ML estimates for possibly hypothetical materials (not simulated directly)

Ca17Ga3Cu3Au4 [Cm] was studied in ML-r²SCAN, where its L* equals 83.5.